# Learned estimates of DFT results for real and hypothetical materials (not first-principles results)

At the ML-r2SCAN level, Sb53S47 glass (remark: a learned potential made the glass) shows an εs of 25.

At the ML-r²SCAN with HSE06 band edges level, Cl on O's site in TeO3 [R-3c] (remark: further charges may be stable) shows a (+/0) donor level above the valence band of 2.9 eV.

According to ML-r²SCAN with HSE06 band edges, the CuAl2/SiGe(110) interface (remark: this method failed a lab check) has an n-type Schottky barrier height of 0.8 eV.

According to ML-r²SCAN, quasi-harmonic to first order, Ho2Zr2FeC6 [R3m] has an average linear CTE at 300 K (r2SCAN) of 6 ppm/K.

At the ML-r²SCAN+rVV10 level, the (011) surface of ThSi2N [Cmcm] shows a specific surface energy of 1.2 J m⁻².

According to ML-r2SCAN, RaAl2Sb4O12 [Fdd2] has a me* of 1.0 m0.

At the ML-r²SCAN+rVV10 level, La2O3–HfO2–SiO2–GeO2 glass (25 mol% La2O3, 32.5 mol% HfO2, 25 mol% SiO2, 17.5 mol% GeO2) (remark: a learned potential made the glass) shows a Young's modulus of elasticity of 89 GPa.

According to ML-r2SCAN, a neutral vacancy on the vanadium sublattice in trigonal V6C5 (V-rich) has a formation energy of 4.4 eV.

According to ML-r²SCAN with HSE06 band edges, a N dopant on a Sb site in NbFeSb [F-43m] (in the growth that favours it most) (remark: further charges may be stable) has a formation energy for EF in the middle of the band gap of 6.8 eV.

According to ML-r²SCAN+U+rVV10 and HSE06, TiBr2 [P-3m1] has an electronic contribution to the dielectric constant of 3.8.

At the ML-HSE06+D3 level, Sb16Os3Cu3Te2 [C2/m] shows a formation energy from the elements of -0.1 eV atom⁻¹.

According to ML-r2SCAN, AgP2Se7 [P21] has a formation energy from the elements of 0.0 eV atom⁻¹.

According to ML-r2SCAN, Pr2Sc5GaPt4O20 [P21/c] has a me* of 2.4 m0.

At the ML-r²SCAN+rVV10 level, ZrNiAs2 [Cmm2] shows a bulk elastic modulus of 138 GPa.

At the ML-r2SCAN level, Cu2Ni20Ir5Pd3 [C2/m] shows a bulk elastic modulus of 225 GPa.

According to ML-r2SCAN, the amorphous SiO2/HfO2 interface modified by an oxide layer of 75 at.% W and 25 at.% Sc on a cation basis (remark: a learned potential made the glass; this method failed a lab check; the HfO2 is largely crystalline) has a ΔVth of -0.16 V.